Surrogate-model predictions

crystal  method  remark  result
Pm-3m HoHg(100) on a P4/mbm YB4(110) substrate  ML-r2SCAN+rVV10  -  work per unit area to separate the interface into two free surfaces 3.63 J m⁻²
Pd(111) on CoSi2(111) (fluorite structure)  ML-r2SCAN+rVV10  this method has passed no lab check, and failed one on pairs that react  reversible work per unit area to separate the interface into two free surfaces 4.28 J m⁻²